About these data: all values are estimated by a machine-learned model of the named method and are neither calculated nor measured. Some random noise has been added.

For the complex formed by a substitutional bismuth impurity and a substitutional indium impurity in diamond-cubic Ge (Fd-3m), we find the ML-estimated HSE06 pairing energy for neutral defects (positive means attraction) to be about 1.1 eV.
At the ML-estimated HSE06 level, the pairing energy (positive = bound) for neutral defects for the Sr–H complex ($\mathrm{Sr_{Ge}}$–$\mathrm{H_{i}}$) in diamond-cubic Ge is about 2.0 eV.
Applied to a substitutional tungsten impurity at the silicon site paired with a substitutional vanadium impurity at the germanium site in zinc-blende GeSi (an ordered alloy), ML-estimated HSE06 gives the Eb (neutral defects, > 0 is attractive) as 2.2 eV.
The binding energy E<sub>b</sub> for neutral defects (energy cost of separating the pair) that ML-estimated HSE06 assigns to a niobium dopant on a germanium site adjacent to a nickel dopant on a silicon site (NbGe–NiSi) in zincblende SiGe (F-43m, an ordered alloy) is 2.3 eV.
Going by ML-estimated HSE06, the sequential binding energy (energy with which the preformed neutral cluster holds one further neutral interstitial) for interstitial Cu added to the TeV complex in Ge should be about 3.1 eV.
In this work, the binding energy (neutral pair from neutral constituents, energy released on pairing) for Si$_{\mathrm{Ge}}$–Na$_{\mathrm{i}}$ in diamond-cubic germanium at the ML-estimated HSE06 level is 0.0 eV.
